{"formula": "Zn(0001) on MgO(110) (rock salt structure)", "xc": "ML-r2SCAN+rVV10", "remark": "this method failed a lab check", "work of separation [J/m²]": 1.35}